Estimates for ideal, clean interfaces

[estimated r²SCAN+rVV10] CsCl-type SmRh(111)/bcc Mo(111): work of separation = 4.09 J m-2
[estimated r²SCAN+rVV10] L12 ThRh3(110)/MAX-phase V2GaC(10-10): work of separation = 3.12 J m-2